Estimates, from a fitted model

# ML-estimated enthalpy of formation [eV/at.]; ML-estimated bulk modulus [gigapascals]
SnGd = -0.84 61
Tc₂MgCl₁₀ = -1.20 15.4
Na8SnSe6 = -1.12 24.1
Co₁.₇Al₁.₃O₄ = -2.33 214
Pb₉Cs₄ = -0.27 13.5
Y2Se3 = -2.14 55
PtPr₃ = -0.66 48.2
InGe = 0.03 48.5